Machine-learning estimates, not calculations

Compound & Symmetry & System & Method & Remark & Result \\
\hline
rutile SnO₂ & No. 136 & vanadium interstitial next to an yttrium atom occupying a tin lattice site & ML-HSE06 hybrid DFT & - & binding energy of the complex (positive = bound) for EF = Ev + Eg/2 1.75 eV \\
θ-Al₂O₃ & No. 12 & lithium interstitial next to the lithium interstitial & ML-HSE06 hybrid DFT & - & binding energy of the complex (positive = bound) for Liᵢ[1-] + Liᵢ[1+] ⇌ (Liᵢ–Liᵢ)[0] 1.51 eV \\
m-ZrO₂ & - & oxygen self-interstitial next to a scandium atom occupying a zirconium lattice site & estimated HSE06 hybrid DFT & - & binding energy of the complex (positive = bound) for Sc_Zr[1-] + Oᵢ[0] ⇌ (Sc_Zr–Oᵢ)[1-] 0.18 eV \\
garnet Y₃Al₅O₁₂ & No. 230 & molybdenum interstitial migration, q = +2 & surrogate HSE06 hybrid DFT & - & migration barrier 1.24 eV \\
MgO & Fm-3m & Cl on O's site next to interstitial F & ML-predicted HSE06 hybrid DFT & shallow levels aren't counted & double donor level (2+/1+) above Ev 0.39 eV \\
cubic Sc₂O₃ & - & carbon interstitial next to a fluorine atom occupying an oxygen lattice site & ML-predicted HSE06 hybrid DFT & shallow levels aren't counted & triple acceptor level (2-/3-) above Ev 5.37 eV \\
AlN & - & sodium interstitial next to a tin atom occupying an aluminum lattice site & ML-estimated HSE06 hybrid DFT & shallow levels aren't counted & double acceptor level (1-/2-) above Ev 5.5 eV \\
rhombohedral perovskite LaAlO₃ & - & oxygen vacancy next to a tungsten atom occupying a lanthanum lattice site & estimated HSE06 hybrid DFT & - & binding energy of the complex (positive = bound) for W_La[0] + V_O[0] ⇌ (W_La–V_O)[0] 0.63 eV \\